Machine-learning estimates, not calculations

ML-estimated r2SCAN+rVV10 predicts that Pnma LaLuO3(100) on Fm-3m Rb2O(110) has a work of separation of 1.1 J/m².
ML-estimated r2SCAN+rVV10 gives Fm-3m ErAs(100) on Pm-3m ZrRh3(100) a work of separation of 3.7 J/m².
ML-estimated r2SCAN+rVV10 predicts that P63/mmc PtSb(10-10) on P4132 Mo3Al2C(110) has a work of separation of 2.5 J/m².
ML-estimated r2SCAN+rVV10 gives Pm-3m ScPt3(100) on P42/n Hf3Ge(100) a work of separation of 5 J/m².
ML-estimated r2SCAN+rVV10 gives trigonal SnSe$_{2}$(0001) on a wurtz-stannite Cu$_{2}$HgSiSe$_{4}$(010) substrate a work of separation of 0.3 J/m².
ML-estimated r2SCAN+rVV10 predicts that antifluorite Rh$_{2}$P(111) on a cubic SiGe(110) substrate (remark: this method failed a lab check: work of separation) has a work of separation of 2.5 J/m².
ML-estimated r2SCAN+rVV10 predicts that Fm-3m Ag(100) on I4/mmm Rb2HgO2(101) (remark: this method failed a lab check: work of separation) has a work of separation of 0.5 J/m².
ML-estimated r2SCAN+rVV10 predicts that L12 CuAu$_{3}$(111) on a hexagonal Mg(0001) substrate has a work of separation of 2.4 J/m².
ML-estimated r2SCAN+rVV10 gives cubic Ge(110) on a CaFe2O4-type SrIn$_{2}$O$_{4}$(100) substrate a work of separation of 1.8 J/m².
ML-estimated r2SCAN+rVV10 gives C40 NbGe$_{2}$(10$\bar{1}$0) on a cubic BeSe(100) substrate (remark: this method failed a lab check: work of separation) a work of separation of 1.5 J/m².
ML-estimated r2SCAN+rVV10 gives P-62m Pt2Ge(10-10) on I4/m Nb5Se4(110) a work of separation of 1.8 J/m².
ML-estimated r2SCAN+rVV10 gives cubic Si(111) on a tetragonal Sr$_{2}$TiO$_{4}$(001) substrate a work of separation of 1.5 J/m².